Machine-learning estimates (not simulated directly):

Calculations on Ac2H2TeSe (P1) with ML-r2SCAN+rVV10 yield a hole mass of 0.91 m_e.
Calculations on NaY2TaO6 (P21/c) with ML-r2SCAN yield a hole mass of 4.8 m_e.
With ML-r2SCAN, we obtain for BaCd2O3 (Pmmn) a hole mass of 1.10 m_e.
Calculations on Rb2Ni2Mo3O12 (P213) with ML-r2SCAN+U yield a hole mass of 24.7 m_e.
Calculations on CsPSe3 (C2/m) with ML-r2SCAN+rVV10 yield a hole mass of 1.61 m_e.
With ML-r2SCAN, we obtain for wurtzite-derived Zn3MoN4 a hole mass of 1.46 m_e.
Calculations on SrLaFeMoO6 (Amm2) with ML-r2SCAN+U yield a hole mass of 2.55 m_e.
With ML-r2SCAN, we obtain for HgSc2O4 (Fd-3m) a hole mass of 1.55 m_e.